Machine-learning estimates, not calculations

cubic NiAl(111)/orthorhombic IrGe(001) by ML-predicted r2SCAN+rVV10 → work per unit area to separate the interface into two free surfaces 3.25 J/m^2
trigonal BaMg₂Sb₂(0001)/half-Heusler LiAlGe(110) by ML-predicted r2SCAN+rVV10 → work per unit area to separate the interface into two free surfaces 0.89 J/m^2
orthorhombic TaNi₃(010)/tetragonal Nb₄N₅(001) by ML-predicted r2SCAN+rVV10 → work per unit area to separate the interface into two free surfaces 4.23 J/m^2
monoclinic Pt₃Si(101̄)/cubic Laves phase PrPt₂(110) by ML-predicted r2SCAN+rVV10 → work per unit area to separate the interface into two free surfaces 3.84 J/m^2
antifluorite K₂S(110)/HfO₂(010) (Pbca) by ML-predicted r2SCAN+rVV10 → work per unit area to separate the interface into two free surfaces 0.87 J/m^2
β′-TaRu(101)/rhombohedral Bi₂Te₂Se(0001) by ML-predicted r2SCAN+rVV10 (remark: this method failed a lab check: work of separation) → work per unit area to separate the interface into two free surfaces 1.51 J/m^2
cubic YMg(111)/orthorhombic ScGe(001) by ML-predicted r2SCAN+rVV10 → work per unit area to separate the interface into two free surfaces 1.9 J/m^2
cubic SrN₂O₆(110)/orthorhombic Sr₂PdO₃(001) by ML-predicted r2SCAN+rVV10 → work per unit area to separate the interface into two free surfaces 0.46 J/m^2
Cmcm TlI(010) on P-421m AgYTe2(101) by ML-predicted r2SCAN+rVV10 → work per unit area to separate the interface into two free surfaces 0.41 J/m^2
β-W(100)/α-ZnAl₂S₄(100) by ML-predicted r2SCAN+rVV10 (remark: this method failed a lab check: work of separation) → work per unit area to separate the interface into two free surfaces 3.01 J/m^2
R-3c LaAlO3(11-20) on R-3 ZnPtF6(01-12) by ML-predicted r2SCAN+rVV10 → work per unit area to separate the interface into two free surfaces 1.15 J/m^2
trigonal Ag₂F(011̄1)/hexagonal Co(101̄0) by ML-predicted r2SCAN+rVV10 → work per unit area to separate the interface into two free surfaces 1.94 J/m^2
Pm-3m LaMg(110) on I4/mcm Ni2B(101) by ML-predicted r2SCAN+rVV10 → work per unit area to separate the interface into two free surfaces 3.37 J/m^2
cubic ScSb(100)/cubic CaTe(100) by ML-predicted r2SCAN+rVV10 (remark: this method failed a lab check: work of separation) → work per unit area to separate the interface into two free surfaces 0.36 J/m^2
Pt(001) on MgWO4(010) (wolframite structure) by ML-predicted r2SCAN+rVV10 (remark: this method failed a lab check: a work of adhesion's change between two substrates) → reversible work per unit area to separate the interface into two free surfaces 0.76 J/m^2
I4/mmm TiGa3(001) on Pm-3m LuPd(110) by ML-predicted r2SCAN+rVV10 → work per unit area to separate the interface into two free surfaces 2.45 J/m^2